Estimates for ideal, clean interfaces

compound, method, remark, work of separation W_sep [J/m2]
P63/mmc Hf(10-10) on Fm-3m Pd(100), ML-r2SCAN+rVV10, -, 5.6
Pm-3m TbHg(100) on Im-3m Mo(110), ML-r2SCAN+rVV10, -, 3.4
Co₂Al₉ (101) on InS (101), ML-r2SCAN+rVV10, this method failed a lab check: work of separation, 1.5
Nb₃Pt (100) on Sb (0001), ML-r2SCAN+rVV10, -, 2.5
ZrB₁₂ (110) on LaRh₂ (110), ML-r2SCAN+rVV10, -, 4.2
HfB₁₂ (111) on Ho (0001), ML-r2SCAN+rVV10, -, 4.8
Pm-3m NbO(110) on Pm-3m YPd3(110), ML-r2SCAN+rVV10, -, 3.4
V (110)/ZnTiO₃ (101̄4) (ilmenite structure), ML-r2SCAN+rVV10, this method failed a lab check: a work of adhesion's change between two substrates, 3.2
P-3m1 Ta2C(10-10) on Pm-3m FeNi3(100), ML-r2SCAN+rVV10, -, 5.7
Pb (100) on InVO₄ (011), ML-r2SCAN+rVV10, this method failed a lab check: work of separation, 0.6
Pt₂Ge₃ (201) on Ta₃Al₂C (100), ML-r2SCAN+rVV10, -, 3.3
Al (111) on K₂Se (111), ML-r2SCAN+rVV10, this method failed a lab check: work of separation, 0.4
LiO (101̄2) on FeGa₃ (101), ML-r2SCAN+rVV10, -, 3.2
HoTl (111) on YAg (111), ML-r2SCAN+rVV10, -, 2.6
Pt₂Si (100) on Ni₃S₂ (213̄1), ML-r2SCAN+rVV10, -, 1.5
PaN (100) on IrO₂ (110), ML-r2SCAN+rVV10, -, 4.9